Estimates, from a fitted model

Columns: ML-estimated band gap [eV]; ML-estimated room-temperature thermal conductivity [W/(m K)]; ML-estimated compression modulus [gigapascals]; ML-estimated fusion temperature [K]
Cs0.1Na0.9MnSb is 0.76, 3.1, 29, 1100
Sr3Bi2TeO9 is 2.56, 1.1, 110, 1600
Na3As0.05Sb0.95Se3 is 2.10, 0.71, 21, 840
Bi4Co9S15 is 0.45, 1.7, 77, 1200
Na3TePS3 is 2.68, 0.9, 24, 900
Ga3Te1.41Se1.59 is 1.70, 7.7, 33, 1100
Cu4As2Br3 is 1.71, 0.8, 36, 770
Rb2TeI2N4 is 2.80, 0.80, 14, 620
Hf0.15Ti0.85Se2 is 0.08, 2.7, 40, 1400
Cs3La0.5Pr0.5Br6 is 5.24, 0.41, 13, 990
KCr5Cd4O12 is 2.30, 3.5, 160, 1900
Rb2NaGaCl6 is 5.18, 0.9, 22, 800
CsAlGe2S6 is 3.33, 1.0, 23, 1100
In6RhTe10 is 0.73, 0.8, 28, 1000
Rb2LiNbSe4 is 2.40, 0.8, 16, 1000
ScIn2GaS6 is 2.23, 1.4, 52, 1300
HfSnTe3.7S0.3 is 0.44, 0.9, 30, 1200
Bi2Se2.7S0.3 is 0.42, 0.8, 42, 960
B(AlO2)3 is 7.86, 7.1, 170, 1800
Li4.9Al0.1TeO6 is 4.58, 3.0, 90, 1400
Rb2WO1.44Cl4.56 is 1.85, 0.66, 14, 730
BaZn2Cl6 is 6.28, 0.8, 24, 810
Mg0.06Ga1.94O3 is 5.07, 10, 190, 1900
LiCl0.01I0.99 is 6.04, 1.1, 20, 740